glassy Ge₂₅Te₂₀Se₅₅ (at.%) was studied in an ML model of a learned potential, where its ρ_mass equals 4.31 g cm⁻³.